Surrogate-model predictions

Mo(110) on CaTiO3(100) (orthorhombic perovskite structure) by estimated r2SCAN+rVV10 (remark: this method failed a lab check: a work of adhesion's change between two substrates) → work of separation W$_{sep}$ 2 J m⁻²
Fm-3m NbC(100) on P63/mmc Nb4AlC3(0001) by estimated r2SCAN+rVV10 → work of separation W$_{sep}$ 3.8 J m⁻²
ScS (100) (Fm$\bar{3}$m)/FeNi (101) (P4/mmm) interface by estimated r2SCAN+rVV10 → work of separation W$_{sep}$ 1.9 J m⁻²
P63/mmc GaS(0001) on Fm-3m K2Pt(111) by estimated r2SCAN+rVV10 → work of separation W$_{sep}$ 0.3 J m⁻²
Fm-3m NiSi2(111) on Fm-3m Co2FeSi(111) by estimated r2SCAN+rVV10 → work of separation W$_{sep}$ 4.7 J m⁻²
Pnna BiTaO4(010) on Fd-3m Mg2GeO4(111) by estimated r2SCAN+rVV10 → work of separation W$_{sep}$ 2 J m⁻²
Hf$_{3}$Al$_{3}$C$_{5}$ (0001) (P6$_{3}$/mmc)/TiSi$_{2}$ (001) (Fddd) interface by estimated r2SCAN+rVV10 → work of separation W$_{sep}$ 3 J m⁻²
Al (100) (Fm$\bar{3}$m)/HfW$_{2}$ (110) (Fd$\bar{3}$m) interface by estimated r2SCAN+rVV10 → work of separation W$_{sep}$ 4.4 J m⁻²
Th (100) (Fm$\bar{3}$m)/TaB (010) (Cmcm) interface by estimated r2SCAN+rVV10 → work of separation W$_{sep}$ 3.8 J m⁻²
KCl (001) with a TiAl (101) overlayer by estimated r2SCAN+rVV10 (remark: this method failed a lab check: a work of adhesion's change between two substrates) → work of separation W$_{sep}$ 0.4 J m⁻²
CaAg (001) (Cmcm)/CdS (110) (F$\bar{4}$3m) interface by estimated r2SCAN+rVV10 (remark: this method failed a lab check: work of separation) → work of separation W$_{sep}$ 1.6 J m⁻²
NbRu (101) (P4/mmm)/SrSn (010) (Cmcm) interface by estimated r2SCAN+rVV10 → work of separation W$_{sep}$ 2 J m⁻²
TiS$_{3}$ (001) (P2$_{1}$/m)/KBr (100) (Fm$\bar{3}$m) interface by estimated r2SCAN+rVV10 → work of separation W$_{sep}$ 0.2 J m⁻²
Fm-3m ThN(100) on P63/mmc Re(10-11) by estimated r2SCAN+rVV10 → work of separation W$_{sep}$ 3 J m⁻²
Pm-3m ZrIr3(111) on Fdd2 PtF4(100) by estimated r2SCAN+rVV10 (remark: this method failed a lab check: work of separation) → work of separation W$_{sep}$ 2.5 J m⁻²
I4/m Nb5Se4(100) on F-43m GaSb(110) by estimated r2SCAN+rVV10 (remark: this method failed a lab check: work of separation) → work of separation W$_{sep}$ 0.4 J m⁻²
P4/nmm BaHBr(001) on Pa-3 ZnSe2(100) by estimated r2SCAN+rVV10 → work of separation W$_{sep}$ 0.5 J m⁻²
P6322 Ni3N(10-11) on Pm-3m YAg(111) by estimated r2SCAN+rVV10 → work of separation W$_{sep}$ 4 J m⁻²
Pn-3m Cu2O(110) on F-43m BP(110) by estimated r2SCAN+rVV10 → work of separation W$_{sep}$ 1.2 J m⁻²
Hf$_{2}$Ge (101) (I4/mcm)/BaSnO$_{3}$ (100) (Pm$\bar{3}$m) interface by estimated r2SCAN+rVV10 (remark: this method failed a lab check: work of separation) → work of separation W$_{sep}$ 3 J m⁻²
TiC (100) (Fm$\bar{3}$m)/ZrB$_{2}$ (10$\bar{1}$1) (P6/mmm) interface by estimated r2SCAN+rVV10 → work of separation W$_{sep}$ 2.9 J m⁻²
LiO (11$\bar{2}$0) (P6$_{3}$/mmc)/La$_{2}$Hf$_{2}$O$_{7}$ (110) (Fd$\bar{3}$m) interface by estimated r2SCAN+rVV10 → work of separation W$_{sep}$ 1 J m⁻²
Ru (10$\bar{1}$0) (P6$_{3}$/mmc)/CrB (111) (Cmcm) interface by estimated r2SCAN+rVV10 → work of separation W$_{sep}$ 5 J m⁻²
ScAl$_{3}$ (100) (Pm$\bar{3}$m)/LiF (100) (Fm$\bar{3}$m) interface by estimated r2SCAN+rVV10 (remark: this method failed a lab check: work of separation) → work of separation W$_{sep}$ 0.6 J m⁻²
TiTe$_{2}$ (0001) (P$\bar{3}$m1)/PbS (111) (Fm$\bar{3}$m) interface by estimated r2SCAN+rVV10 (remark: this method failed a lab check: work of separation) → work of separation W$_{sep}$ 0.3 J m⁻²
YCu$_{5}$ (10$\bar{1}$0) (P6/mmm)/Ni$_{3}$C (11$\bar{2}$3) (R$\bar{3}$c) interface by estimated r2SCAN+rVV10 → work of separation W$_{sep}$ 3.8 J m⁻²
NiSi$_{2}$ (111) (Fm$\bar{3}$m)/Th (111) (Fm$\bar{3}$m) interface by estimated r2SCAN+rVV10 → work of separation W$_{sep}$ 3 J m⁻²
P63mc MoN(10-11) on P21/c LaTaO4(100) by estimated r2SCAN+rVV10 (remark: this method failed a lab check: work of separation) → work of separation W$_{sep}$ 2.4 J m⁻²
TmOI (001) (P4/nmm)/Sr$_{2}$Sn (001) (Pnma) interface by estimated r2SCAN+rVV10 → work of separation W$_{sep}$ 0.6 J m⁻²
YB$_{12}$ (110) (Fm$\bar{3}$m)/RbI (100) (Fm$\bar{3}$m) interface by estimated r2SCAN+rVV10 (remark: this method failed a lab check: work of separation) → work of separation W$_{sep}$ 0.5 J m⁻²
I4/mcm W2B(211) on Immm V3B4(001) by estimated r2SCAN+rVV10 → work of separation W$_{sep}$ 5.3 J m⁻²
P63/mmc Ru2B3(10-11) on Fm-3m LaSe(100) by estimated r2SCAN+rVV10 → work of separation W$_{sep}$ 2.2 J m⁻²